monoclinic BNaTe2 (C2/c) by ML-DFT (r2SCAN) → energy separation ΔE to the next valence band 0.136 eV
LiTlBaO3 (P21/m) by ML-DFT (r2SCAN) → energy separation ΔE to the next valence band 0.009 eV
K5Hf2F13 (C2/m) by ML-DFT (r2SCAN) → energy separation ΔE to the next valence band 0.001 eV
Cs2CuSiH4 (Cm) by ML-DFT (r2SCAN) → energy separation ΔE to the next valence band 0.761 eV
trigonal Br6CoIrMg (P-31c) by ML-r²SCAN+rVV10 → energy separation ΔE to the next valence band 0.001 eV
monoclinic KZrF5·H2O (P21/c) by ML-DFT (r2SCAN) → energy separation ΔE to the next valence band 0.001 eV
In2Cu4BiIrBr12 (P-1) by ML-r²SCAN+rVV10 → energy separation ΔE to the next valence band 0.020 eV
monoclinic As2MgMn2O8 (P21/c) by ML-DFT (r2SCAN) → energy separation ΔE to the next valence band 0.002 eV
Ta12H4Cl4Br2N2 (P-1) by ML-r²SCAN+rVV10 → energy separation ΔE to the next valence band 0.077 eV
orthorhombic C2H2AgSb7O4 (P212121) by ML-r²SCAN+rVV10 → energy separation ΔE to the next valence band 0.000 eV
monoclinic H8N6Si6 (C2/c) by ML-r²SCAN+rVV10 → energy separation ΔE to the next valence band 0.077 eV
V2O5 (Cmcm) by ML-DFT (r2SCAN) → energy separation ΔE to the next valence band 0.019 eV
triclinic C18H34N4O10U (P-1) by ML-r²SCAN+rVV10 → energy separation ΔE to the next valence band 0.072 eV
rhombohedral CaF6Si (R-3m) by ML-DFT (r2SCAN) → energy separation ΔE to the next valence band 0.126 eV
orthorhombic B2Se4Sr (Cccm) by ML-r²SCAN+rVV10 → energy separation ΔE to the next valence band 0.009 eV
monoclinic O2Sc2Te (C2/c) by ML-r²SCAN+rVV10 → energy separation ΔE to the next valence band 0.654 eV
monoclinic BaCaNa4O4 (P21/m) by ML-DFT (r2SCAN) → energy separation ΔE to the next valence band 0.002 eV
Sr10Ca5W2Mo3O30 (C2/m) by ML-DFT (r2SCAN) → energy separation ΔE to the next valence band 0.003 eV
orthorhombic CO3Sn (Pnma) by ML-DFT (r2SCAN) → energy separation ΔE to the next valence band 0.003 eV
tetragonal AcCd2F8Rb (I-4m2) by ML-DFT (r2SCAN) → energy separation ΔE to the next valence band 0.007 eV
tetragonal BaCaOSb2Sr2 (I4mm) by ML-r²SCAN+rVV10 → energy separation ΔE to the next valence band 0.000 eV
V2Pt3Se8 (Pbam) by ML-DFT (r2SCAN) → energy separation ΔE to the next valence band 0.004 eV
orthorhombic Cl5Cs2In (Pnma) by ML-r²SCAN+rVV10 → energy separation ΔE to the next valence band 0.000 eV
monoclinic Cs3F3O8S2Sn2 (C2/m) by ML-DFT (r2SCAN) → energy separation ΔE to the next valence band 0.814 eV
trigonal Cl3CsRb2 (P-3m1) by ML-r²SCAN+rVV10 → energy separation ΔE to the next valence band 0.001 eV
monoclinic Br9Hf2Rb (P2/c) by ML-r²SCAN+rVV10 → energy separation ΔE to the next valence band 0.001 eV
rhombohedral BaN2Th (R-3m) by ML-r²SCAN+rVV10 → energy separation ΔE to the next valence band 0.064 eV
monoclinic Ca2CdS2SiTe2 (C2) by ML-DFT (r2SCAN) → energy separation ΔE to the next valence band 0.520 eV
orthorhombic As6Ca5Sn2 (Pbam) by ML-r²SCAN+rVV10 → energy separation ΔE to the next valence band 0.012 eV
triclinic C28H24HgN2O2Se2 (P-1) by ML-r²SCAN+rVV10 → energy separation ΔE to the next valence band 0.057 eV
Cs5Ca2Ag2F13 (Cccm) by ML-DFT (r2SCAN) → energy separation ΔE to the next valence band 0.002 eV
MgCdCo4S8 (F-43m) by ML-DFT (r2SCAN) → energy separation ΔE to the next valence band 0.000 eV